Task: estimate the ML-HSE06 result for Ir on Mg's site in Mg3HgTe4 (P-43m) (remark: further charges may be stable).
Answer: transition level ε(0/+1) measured from the VBM 0.8 eV

Task: estimate the ML-r2SCAN result for Ti<sub>3</sub>SiN (No. 63).
Answer: predicted VBM–CBM gap 0.0 eV

Task: estimate the ML-r²SCAN+rVV10 result for the (102) facet of YMoSe<sub>3</sub> (No. 62) (from the bulk band edges).
Answer: ionization potential 5.1 eV

Q: What does ML-r2SCAN give for La<sub>3</sub>Ni<sub>2</sub>Ge<sub>6</sub>Pt<sub>8</sub> (No. 123)?
A: The ħω_p is 3.7 eV.

Q: What does ML-r²SCAN+rVV10 give for C<sub>20</sub>H<sub>18</sub>Cl<sub>2</sub>O<sub>6</sub> (No. 2)?
A: The bulk modulus B<sub>0</sub> is 13 GPa.

Q: What does ML-r²SCAN with HSE06's shift give for amorphous (SiO<sub>2</sub>)<sub>0.953</sub>(Nb<sub>2</sub>O<sub>5</sub>)<sub>0.047</sub> (remark: a learned potential made the glass; this method failed a lab check)?
A: The predicted band gap energy by the Tauc method is 5.3 eV.

Q: What does ML-r²SCAN+rVV10 give for amorphous (In<sub>2</sub>O<sub>3</sub>)<sub>0.481</sub>(SnO<sub>2</sub>)<sub>0.311</sub>(MgO)<sub>0.207</sub> (remark: a learned potential made the glass)?
A: The modulus of elasticity is 115 GPa.

Q: What does ML-HSE06 give for Rb<sub>2</sub>Te<sub>3</sub>Mo<sub>6</sub>Se<sub>3</sub> (No. 99)?
A: The predicted VBM–CBM gap is 0.0 eV.

Q: What does ML-r²SCAN with HSE06 band edges give for In<sub>Al</sub> in SrAl<sub>2</sub>S<sub>4</sub> (No. 70) (in the growth regime where the defect forms most readily) (remark: further charges may be stable)?
A: The formation energy with the Fermi level at midgap is 0.2 eV.

Task: estimate the ML-r2SCAN result for amorphous Si<sub>23</sub>Sb<sub>60</sub>Se<sub>17</sub> (at.%) (remark: a learned potential made the glass).
Answer: static k value 26

Q: What does ML-r²SCAN+rVV10 with HSE06 band edges give for Rb<sub>2</sub>TeCl<sub>6</sub> (111) [Fm-3m] covered by BaTiF<sub>6</sub> (10-10) [R-3m]?
A: The valence-band offset (BaTiF<sub>6</sub> minus Rb<sub>2</sub>TeCl<sub>6</sub>) is -3.8 eV.

Task: estimate the ML-r2SCAN result for Ca<sub>2</sub>AgDyO<sub>4</sub> (No. 44) (remark: without LO-TO splitting).
Answer: highest optical phonon frequency at Γ 543 cm^-1

Task: estimate the ML-r²SCAN+rVV10 result for Cu3Au(111) on Ti2N(110) (anti-rutile structure) (remark: this method failed a lab check).
Answer: reversible work per unit area to separate the interface into two free surfaces 3.1 J/m^2

Q: What does ML-DD-RSH-CAM give for Mo on V's site in InVO4 (Cmcm) (remark: further charges may be stable)?
A: The transition level ε(0/+1) measured from the VBM is 4.8 eV.

Q: What does ML-r²SCAN+D3 give for amorphous Sb21Si21Se58 (remark: a learned potential made the glass)?
A: The predicted bandgap energy with band tails omitted is 1.8 eV.

Q: What does ML-r²SCAN+rVV10 give for Rb<sub>2</sub>SrCl<sub>4</sub> (No. 55)?
A: The rigidity modulus is 9 GPa.

Q: What does ML-r2SCAN give for the (111) facet of HfCuSnAs (No. 129)?
A: The surface energy σ is 0.9 J/m^2.

Task: estimate the ML model of a dielectric-dependent hybrid+SOC result for β-Ga2O3/β-Al0.75In0.5Ga0.75O3 on β-Al0.5Ga1.5O3(001) (remark: this method failed a lab check).
Answer: valence-band offset (β-Ga<sub>2</sub>O<sub>3</sub> minus β-Al<sub>0.75</sub>In<sub>0.5</sub>Ga<sub>0.75</sub>O<sub>3</sub>) -0.2 eV

Q: What does ML-r²SCAN+D3 give for amorphous As23Ga14Ge12Se51 (remark: a learned potential made the glass)?
A: The formation energy per atom is -0.2 eV/atom.

Task: estimate the ML-r²SCAN+D3 result for amorphous Ga<sub>13</sub>Sn<sub>10</sub>Te<sub>77</sub> (at.%) (remark: a learned potential made the glass).
Answer: formation energy per atom -0.1 eV/atom

Task: estimate the ML-r2SCAN result for CaTi<sub>2</sub>SnO<sub>6</sub> (No. 25).
Answer: bulk modulus B<sub>0</sub> 77 GPa

Task: estimate the ML model of a dielectric-dependent hybrid+SOC result for the KTaO<sub>3</sub>/NaTaO<sub>3</sub> heterojunction, pseudomorphic on LaGaO<sub>3</sub>(001) (remark: this method failed a lab check).
Answer: conduction-band offset (NaTaO<sub>3</sub> minus KTaO<sub>3</sub>) 0.5 eV

Task: estimate the ML-r²SCAN+rVV10 with HSE06 band edges result for BeO (0001)A [P6<sub>3</sub>mc] covered by Cu<sub>3</sub>VS<sub>4</sub> (110) [P-43m].
Answer: valence-band offset (Cu<sub>3</sub>VS<sub>4</sub> minus BeO) 3.1 eV

Q: What does ML-HSE06+SOC give for InAs0.4375P0.5625/In0.9375Ga0.0625P on GaSb(110) (remark: this method failed a lab check)?
A: The conduction-band offset (In<sub>0.9375</sub>Ga<sub>0.0625</sub>P minus InAs<sub>0.4375</sub>P<sub>0.5625</sub>) is 0.1 eV.